Pb(111) on TiO2(101) (rutile structure) | ML-r2SCAN+rVV10 with HSE06 band edges | electron barrier: 0.39 eV